README: all listed values are machine-learned estimates of what the stated method would give and should not be cited as calculations or measurements. Some random noise has been added.

When Pt on Ga's site next to vanadium on Ga's site in zinc-blende GaP (F-43m) is treated with estimated hybrid DFT (HSE06), the binding energy (positive if they attract) (between neutral defects) is about 0.8 eV.
Note on Cr(110)/MgO(110) with Ti impurities at 5.4e14 cm⁻² between film and substrate (remark: this method failed a lab check: a work of adhesion's change between two substrates): work of separation (relaxed, with the impurity staying on whichever surface gives the lower energy) with estimated r²SCAN+rVV10 is 2.9 J/m².
Note on P occupying one Si site at the junction of RuZn₃ (relaxed from COD 7007706) and Si(100) (remark: an idealized interface): dopant segregation energy with estimated DFT (r2SCAN) is -0.6 eV.
Going by estimated DFT (r2SCAN), the segregation energy (minimum dopant energy over interface sites minus its energy within the semiconductor) for substitutional In on the Si site where EuSi₂ meets Si(100) (remark: an idealized interface) should be -1.42 eV.
The estimated DFT (r2SCAN) functional places the segregation energy (minimum dopant energy over interface sites minus its energy within the semiconductor) for one Bi atom in place of a host Si atom in the interfacial region of YGa₆/Si(111) (remark: an idealized interface) at -1.00 eV.
With estimated r²SCAN+rVV10, the work of adhesion (energy per area to part the interface into relaxed surfaces, leaving the impurity where the energy is lower) for Cu(001) bonded to MgB₂(10-11) with Cl at 3/4 monolayer coverage in between (remark: this method has passed no lab check, and failed one on pairs that react) is about 1.3 J/m².
